The Sn_{Zn} defect in BeO4Zn3 (space group #31) was studied in ML-r2SCAN with HSE06 band edges (remark: further charges may be stable), where its (+/0) level relative to the valence band maximum equals 3.12 eV. The La_{Ca} defect in Ca5S4Se (space group #12) was studied in ML-HSE06 (remark: further charges may be stable), where its (+/0) level relative to the valence band maximum equals 3.21 eV. Within ML-HSE06, the Se_{As} defect in AsCuSeTe (space group #156) (remark: further charges may be stable) is found to have a (+/0) level relative to the valence band maximum of 0.31 eV. Within ML-r2SCAN with HSE06 band edges, the Rh_{B} defect in BCu2InSe4 (space group #82) (remark: further charges may be stable) is found to have a (+/0) level relative to the valence band maximum of 0.39 eV. Within ML-r2SCAN with HSE06 band edges, the F_{i} defect in BaF6Ti (space group #166) (remark: further charges may be stable) is found to have a (+/0) level relative to the valence band maximum of 1.41 eV. The Sb_{i} defect in BGaSb2 (space group #122) was studied in ML-HSE06 (remark: further charges may be stable), where its (+/0) level relative to the valence band maximum equals 0.24 eV. The Cs_{i} defect in Al6CsN5O2 (space group #121) was studied in ML-HSE06 (remark: further charges may be stable), where its (+/0) level relative to the valence band maximum equals 3.94 eV. Within ML-r2SCAN with HSE06 band edges, C on O's site in BPO4 (space group I-4) (remark: further charges may be stable) is found to have a (+/0) level relative to the valence band maximum of 3.07 eV. Within ML-r2SCAN with HSE06 band edges, the Cl_{O} defect in CuO8Ta3 (space group #15) (remark: further charges may be stable) is found to have a (+/0) level relative to the valence band maximum of 1.66 eV. Within ML-r2SCAN with HSE06 band edges, the Co_{Zr} defect in O9Pb3Ti2Zr (space group #25) (remark: further charges may be stable) is found to have a (+/0) level relative to the valence band maximum of 0.32 eV. Within ML-r2SCAN with HSE06 band edges, H vacancy in Li2PtH6 (space group Fm-3m) (remark: further charges may be stable) is found to have a (+/0) level relative to the valence band maximum of 2.51 eV. The La_{Bi} defect in BiGeLaO5 (space group #61) was studied in ML-HSE06 (remark: further charges may be stable), where its (+/0) level relative to the valence band maximum equals 0.73 eV.